compound; symmetry; case; functional; remark; result
rhodium silicide (Rh₃Si₂); P-6m2; (10-10) slab; ML-r²SCAN; -; electron work function 4.80 eV
Tl2SiSe2S; C2/m; -; ML-r2SCAN and r2SCAN+rVV10; -; static dielectric constant ε_0 20.2
RbSbO₃; R-3; -; ML-r2SCANh; without LO-TO splitting; highest phonon wavenumber at q = 0 (without LO–TO splitting) 687 cm^-1
barium molybdenum oxide (BaMoO₄); P2₁/c; -; ML-r²SCAN; -; static dielectric constant ε_0 10.7
GeSeS; Pnna; (010) slab; ML-r²SCAN; -; specific surface energy 0.07 J/m^2
a-Si₂₇.₂Ti₇.₂O₅₉N₆.₆; -; -; ML-r2SCAN+rVV10; a learned potential made the glass; E 79 GPa
ZnPdTeO₆; P312; missing oxygen atom; ML-HSE06; further charges may be stable; acceptor ionization energy (0/−1) 2.42 eV
lead aluminum oxide (PbAl₂O₄); P2₁; (10-1) slab; ML-r²SCAN; -; specific surface energy 1.15 J/m^2
BaNb2O6; Pbam; W on Nb's site; ML-r2SCAN with HSE06 band edges; further charges may be stable; E(+1/0) - E_VBM 3.58 eV
intermetallic MgAuAl₂; P4/mmm; (103) slab; ML-r²SCAN; -; electron work function 4.03 eV
a-Pb₂₂.₂Al₂₂.₂O₅₅.₆; -; -; ML-r2SCAN with HSE06's shift; "a learned potential made the glass; this method failed a lab check"; predicted E_g (Tauc) 3.24 eV
YSiNTeF2; Cc; -; ML-r2SCAN+rVV10; -; ΔH_f -2.51 eV per atom